Approximate values from a learned model for real and hypothetical materials (not first-principles results)

When Ta dissolved in Ni at 850 K is calculated with ML-DFT (r2SCAN), the ΔG_seg at grain boundaries is -0.50 eV.

We ran ML-DFT (r2SCAN) on Y dissolved in Mo at 700 K and found that its ΔG_seg at grain boundaries is -1.43 eV.

We ran ML-DFT (r2SCAN) on As dissolved in Mo at 450 K and found that its ΔG_seg at grain boundaries is -1.28 eV.

We ran ML-DFT (r2SCAN) on Sn in Co at 600 K and found that its ΔG_seg at grain boundaries is -0.65 eV.

When In in Ag at 550 K is calculated with ML-DFT (r2SCAN), the ΔG_seg at grain boundaries is -0.13 eV.

When P dissolved in Al at 700 K is calculated with ML-DFT (r2SCAN), the ΔG_seg at grain boundaries is -0.57 eV.

We ran ML-DFT (r2SCAN) on Au dissolved in Ta at 600 K and found that its ΔG_seg at grain boundaries is -0.55 eV.

We ran ML-DFT (r2SCAN) on F dissolved in Ta at 900 K and found that its ΔG_seg at grain boundaries is -1.36 eV.

We ran ML-DFT (r2SCAN) on In in Cu at 500 K and found that its ΔG_seg at grain boundaries is -0.56 eV.

When Mo dissolved in Ni at 900 K is calculated with ML-DFT (r2SCAN), the ΔG_seg at grain boundaries is -0.28 eV.

We ran ML-DFT (r2SCAN) on F in Ir at 800 K and found that its ΔG_seg at grain boundaries is -1.48 eV.

When Hg in Ni at 750 K is calculated with ML-DFT (r2SCAN), the ΔG_seg at grain boundaries is -0.79 eV.

When B dissolved in Rh at 450 K is calculated with ML-DFT (r2SCAN), the ΔG_seg at grain boundaries is -1.22 eV.

We ran ML-DFT (r2SCAN) on Br in Ni at 750 K and found that its ΔG_seg at grain boundaries is -1.24 eV.

When Au in Pd at 400 K is calculated with ML-DFT (r2SCAN), the ΔG_seg at grain boundaries is -0.18 eV.

When Ti dissolved in Ta at 700 K is calculated with ML-DFT (r2SCAN), the ΔG_seg at grain boundaries is -0.40 eV.

When H in Cu at 500 K is calculated with ML-DFT (r2SCAN), the ΔG_seg at grain boundaries is -0.22 eV.

We ran ML-DFT (r2SCAN) on Al dissolved in W at 750 K and found that its ΔG_seg at grain boundaries is -0.54 eV.

When Tc dissolved in Cu at 900 K is calculated with ML-DFT (r2SCAN), the ΔG_seg at grain boundaries is -0.29 eV.

We ran ML-DFT (r2SCAN) on Sr in Ag at 550 K and found that its ΔG_seg at grain boundaries is -0.92 eV.

When In dissolved in Al at 750 K is calculated with ML-DFT (r2SCAN), the ΔG_seg at grain boundaries is -0.50 eV.

We ran ML-DFT (r2SCAN) on Ni in Ta at 500 K and found that its ΔG_seg at grain boundaries is -1.30 eV.

When Y dissolved in Ni at 650 K is calculated with ML-DFT (r2SCAN), the ΔG_seg at grain boundaries is -1.69 eV.

We ran ML-DFT (r2SCAN) on C in Co at 550 K and found that its ΔG_seg at grain boundaries is -0.68 eV.